At the ML-r2SCAN level, SrLa3SbSe4 (space group R3) shows a predicted smallest valence-to-conduction band separation at the same k-point of 1.29 eV.
At the ML-HSE06 level, triclinic Na2Li2Pr4Re2Si2O17 (space group P-1) (remark: 4f levels left out) shows a predicted smallest valence-to-conduction band separation at the same k-point of 1.74 eV.